Machine-learning estimates, not calculations

* zinc-blende SiGe, complex of N at a site normally held by Ge and the V_Si defect at nearest-neighbour separation, an ordered alloy: ML-HSE06 (remark: shallow levels aren't counted) ε(-1/-2) above the valence band maximum 0.86 eV